Estimates for ideal, clean interfaces

We ran ML-predicted r2SCAN+rVV10 on Cmcm TiSi2(001) on Pm-3n Mo3Ge(100) and found that its work of separation is 3.59 J/m². We ran ML-predicted r2SCAN+rVV10 on V(110) on CaMoO4(112) (scheelite structure) (remark: this method failed a lab check: a work of adhesion's change between two substrates) and found that its work of separation is 2.24 J/m². When TiGe₂(001) on top of Nb(110) is calculated with ML-predicted r2SCAN+rVV10, the work of separation is 4.05 J/m². When V₃Sb(110) on top of B(112̄0) is calculated with ML-predicted r2SCAN+rVV10 (remark: this method failed a lab check: work of separation), the work of separation is 5.22 J/m². When NiSi(011) on top of WTe₂(001) is calculated with ML-predicted r2SCAN+rVV10, the work of separation is 0.71 J/m². When TbHg(100) on top of IrGe(001) is calculated with ML-predicted r2SCAN+rVV10, the work of separation is 3.73 J/m². We ran ML-predicted r2SCAN+rVV10 on NiTe₂(0001) on top of PbTe(100) (remark: this method failed a lab check: work of separation) and found that its work of separation is 0.44 J/m². We ran ML-predicted r2SCAN+rVV10 on Sn(100) deposited on AlN(101̄0) (wurtzite structure) (remark: this method failed its lab check) and found that its work of separation is 1.23 J/m². When P63/mmc Tb(0001) on P63/mmc Nb2AlC(0001) is calculated with ML-predicted r2SCAN+rVV10, the work of separation is 3.43 J/m². When Pd₃Te₂(010) on top of CdTe(110) is calculated with ML-predicted r2SCAN+rVV10 (remark: this method failed a lab check: work of separation), the work of separation is 0.77 J/m². We ran ML-predicted r2SCAN+rVV10 on Pt(100) on top of SiSe₂(110) (remark: this method failed a lab check: work of separation) and found that its work of separation is 1.17 J/m². We ran ML-predicted r2SCAN+rVV10 on TaB(010) on top of NbRh₃(110) and found that its work of separation is 5.78 J/m².